H-terminated diamond(110) contacted by Ru<sub>2</sub>B<sub>3</sub> / ML-r2SCAN with HSE06 band edges (remark: this method failed a lab check) / hole barrier: 0.44 eV
diamond(001) contacted by ScAg<sub>4</sub> / ML-r2SCAN with HSE06 band edges (remark: this method failed a lab check) / hole barrier: 1.12 eV